# Machine-learning estimates for known or invented materials (not simulated directly)

With ML-r2SCAN, we obtain for Sc2B3C (I-42d) a shear modulus of 177 GPa. With ML-r2SCAN, we obtain for GaZn2Mg4LaN6 (Cm) a shear modulus of 70 GPa. With ML-r2SCAN, we obtain for ErCo5Ga7 (Imm2) a shear modulus of 73 GPa. With ML-r2SCAN, we obtain for InNiHo2 (P4/mmm) a shear modulus of 33.9 GPa. With ML-r2SCAN, we obtain for CoZrB (P-6m2) a shear modulus of 100 GPa. Calculations on Bi3Re2ZnHoY (I-4m2) with ML-r2SCAN yield a shear modulus of 37.2 GPa. Calculations on Fe7Sc6Y3Ca4O28 (Pc) with ML-r2SCAN+U yield a shear modulus of 84 GPa. With ML-r2SCAN, we obtain for MnMg4Se5 (Cm) a shear modulus of 17.0 GPa. With ML-r2SCAN, we obtain for CsNaLa2AgB3O9 (Ima2) a shear modulus of 33.9 GPa. Calculations on MnCaF4 (Amm2) with ML-r2SCAN yield a shear modulus of 33.5 GPa. With ML-r2SCAN, we obtain for Fe2Pd2C (P4/nmm) a shear modulus of 58 GPa. With ML-r2SCAN, we obtain for ZnIr3Cr2 (P4/mmm) a shear modulus of 123 GPa.